A fitted model's guesses for real and hypothetical materials

Ag alloyed with Mg (T = 700 K); ML-r2SCAN; free energy of segregation to grain boundaries: -0.13 eV